Values estimated by a neural network for known or invented materials (not simulated directly)

Crystal; Symmetry; Functional; Bulk modulus K [GPa]
WNi4Ru; Cmmm; ML-DFT-r2SCAN; 264